ML-r2SCAN predicts that LaCuRuS4 [P21] has an electronic contribution to the dielectric constant from r2SCAN of 13.
ML-GW (G0W0 from r2SCAN) predicts that Sr<sub>4</sub>Mg<sub>2</sub>Si<sub>3</sub>GeO<sub>14</sub> [P-42<sub>1</sub>m] has a predicted band-gap energy of 7.3 eV.
ML-r2SCAN gives iodine in gold at 750 K a Gibbs energy of GB segregation of -0.7 eV.
ML-r2SCAN gives a ScH<sub>2</sub> contact on AlN (0001) a specific interface energy γ<sub>i</sub> of 1.6 J m-2.
ML-HSE06 gives a (001)-oriented surface of CsTi<sub>2</sub>Nb<sub>2</sub>AgO<sub>10</sub> [P2<sub>1</sub>/m] (from the bulk band edges) an ionization energy of 5.3 eV.
ML-HSE06 gives a (10-14)-oriented surface of Mg<sub>3</sub>Cr<sub>2</sub>P<sub>2</sub>O<sub>14</sub> [R3] (from the bulk band edges) an ionization energy of 9.1 eV.
ML-HSE06 gives a hydrogen interstitial in Ag<sub>2</sub>W<sub>2</sub>O<sub>7</sub> [P-1] (remark: further charges may be stable) a transition level ε(−1/0) measured from the VBM of 2.8 eV.
ML-r2SCAN gives BaSrCu<sub>2</sub>S<sub>3</sub> [C2] a low-frequency dielectric constant of 14.